Formula, Space group, System, Theory, Remark, Result
a-Ge13As48Se39 (at.%), -, -, ML-r2SCAN+rVV10, a learned potential made the glass, density ρ 4.50 g/cc
Mo(110) on top of GaN(10−10), -, -, ML-r2SCAN+rVV10 with HSE06 band edges, -, n-type SBH 1.13 eV
"a-SiO2–Sc2O3–Y2O3 (89.5 mol% SiO2, 7.2 mol% Sc2O3, 3.3 mol% Y2O3)", -, -, ML-r2SCAN, a learned potential made the glass, estimated bandgap energy with band tails included 4.62 eV
Gd2TiN3, P-3m1, (10-12) surface, ML-r2SCAN, -, electron work function 2.01 eV
"crystalline Rh3Cr gate on HfO2, with 2 O/nm² at the interface", -, -, ML-r2SCAN, a learned potential made the glass, W_sep (unrelaxed) 2.10 J m⁻²
"β-In0.5Ga1.5O3/β-AlGaO3 heterojunction, (001) orientation, at the in-plane lattice constant of β-Al0.5In0.25Ga1.25O3", -, -, an ML model of a dielectric-dependent hybrid+SOC, this method failed a lab check, ΔEv (β-In0.5Ga1.5O3 relative to β-AlGaO3) 0.21 eV
V4BiO2F19, P-1, -, ML-r2SCAN+U and HSE06, -, ε∞ 2.61
Ca2Al2Ge2Te, #194, hydrogen interstitial defect, ML-r2SCAN+rVV10 with HSE06 band edges, further charges may be stable, ε(+1/0) − Ev 0.15 eV
LiCu3HgSe4, #215, -, ML-HSE06, -, estimated VBM–CBM gap 0.00 eV
Mn3NbO7, P21/c, at 300 K, ML-r2SCAN+U, -, isotopically pure lattice thermal conductivity 3.9 W/m·K
amorphous In0.9Ti0.1O1.55 on 4H-SiC, -, -, ML-r2SCAN with hybrid band edges, a learned potential made the glass; this method failed a lab check, conduction-edge offset (In0.9Ti0.1O1.55 relative to 4H-SiC) -1.85 eV
Rb3SeF7, #14, -, ML-r2SCAN, -, estimated VBM–CBM gap 4.90 eV